Predictions of a model fitted to DFT for materials that may not exist (not first-principles results).

an ML model of a dielectric-dependent hybrid + SOC gives the SrSnO3/BiAl0.25Sc0.75O3 interface, strained to NdScO3 (001) (remark: this method failed a lab check) a band offset VBM(first layer) − VBM(second layer) of -1.5 eV. ML-r2SCAN+rVV10 predicts that monolayer SnO on NiSi2(110) has an ideal work of separation (unrelaxed) of 0.9 J/m^2. ML-r2SCAN+rVV10 predicts that a (001)-oriented surface of orthorhombic CsRb2CaH5 (space group No. 71) has an E_surf of 0.3 J/m^2. ML-r²SCAN gives amorphous Co28Fe72 (remark: a learned potential made the glass) a material density of 7.9 g/cm3. ML-r2SCAN+rVV10 with HSE06 band edges gives Co(0001)/single-layer PtSe2 (remark: this method failed a lab check) an E_c − E_F at the interface of 1.1 eV. ML-r²SCAN predicts that a (01-1)-oriented surface of triclinic ordered CoGe0.125Si0.875 (space group No. 2) has a work function φ of 4.8 eV. ML-r2SCAN+rVV10 gives a dilute Ti dopant in rhombohedral In (space group No. 166) a solution energy referenced to the solute's elemental chemical potential of 0.6 eV. ML-r2SCAN+rVV10 predicts that Sb(0001) on SnO2-ended BaSnO3(001) (remark: this method failed a lab check) has a work of separation of 0.6 J/m^2.